{"formula": "Co(0001) [P6_3/mmc]/RbF(100) [Fm-3m] Schottky contact", "xc": "ML-r2SCAN+rVV10 with HSE06 band edges", "remark": "this method failed a lab check", "electron barrier [eV]": 3.11}
{"formula": "P-3m1 Ni2In3(0001) on Pnna BiNbO4(100), fit 2", "xc": "ML-r2SCAN+rVV10 with HSE06 band edges", "remark": "this method failed a lab check", "electron barrier [eV]": 0.98}
{"formula": "Ca(111) [Fm-3m]/ThS2(001) [Pnma] Schottky contact, fit 2", "xc": "ML-r2SCAN+rVV10 with HSE06 band edges", "remark": "this method failed a lab check", "electron barrier [eV]": -0.23}
{"formula": "I-4 Zr3Te(100) on P-4m2 AlInP2(100) [zincblende (110)]", "xc": "ML-r2SCAN+rVV10 with HSE06 band edges", "remark": "this method failed a lab check", "electron barrier [eV]": 0.93}
{"formula": "MoO2(101) [P4_2/mnm]/CdSe(110) [F-43m] Schottky contact", "xc": "ML-r2SCAN+rVV10 with HSE06 band edges", "remark": "this method failed a lab check", "electron barrier [eV]": -0.16}
{"formula": "Fe3Al2Si4(010) [Cmcm]/HfZrO4(001) [P2_1] [ferroelectric hafnia (100)] Schottky contact", "xc": "ML-r2SCAN+rVV10 with HSE06 band edges", "remark": "this method failed a lab check", "electron barrier [eV]": 1.27}
{"formula": "CrO2(100) [P4_2/mnm]/BaHI(001) [P4/nmm] Schottky contact", "xc": "ML-r2SCAN+rVV10 with HSE06 band edges", "remark": "this method failed a lab check", "electron barrier [eV]": 3.39}
{"formula": "ScGe2(010) [Cmcm]/MgF2(110) [P4_2/mnm] Schottky contact", "xc": "ML-r2SCAN+rVV10 with HSE06 band edges", "remark": "this method failed a lab check", "electron barrier [eV]": 1.83}
{"formula": "Hf(0001) [P6_3/mmc]/NbBO4(110) [I4_1/amd] Schottky contact", "xc": "ML-r2SCAN+rVV10 with HSE06 band edges", "remark": "this method failed a lab check", "electron barrier [eV]": 0.40}
{"formula": "NiAl(110) [Pm-3m]/AgCd2GaS4(100) [Pmn2_1] Schottky contact", "xc": "ML-r2SCAN+rVV10 with HSE06 band edges", "remark": "this method failed a lab check", "electron barrier [eV]": 0.39}
{"formula": "P-6m2 MoP(0001) on Fm-3m NaI(100)", "xc": "ML-r2SCAN+rVV10 with HSE06 band edges", "remark": "this method failed a lab check", "electron barrier [eV]": 0.74}
{"formula": "Mo3Si(100) [Pm-3n]/ZnAs2(100) [P2_1/c] Schottky contact", "xc": "ML-r2SCAN+rVV10 with HSE06 band edges", "remark": "this method failed a lab check", "electron barrier [eV]": 0.56}